Neural-network predictions for possibly hypothetical materials

Calculations on the (110) surface of SeF4 in Aem2 with ML-r2SCAN+rVV10 yield a surface energy of 0.17 J/m2.